A fitted model's guesses (not first-principles results):

| crystal | symmetry | case | functional | workfunction [eV] |
|---|---|---|---|---|
| orthorhombic ReLiB₄ | Pbam | (041) face | ML-DFT (r2SCAN) | 4.5 |
| monoclinic Ta₅C₃N₃ | C2/m | (001) face | ML-DFT (r2SCAN) | 3.8 |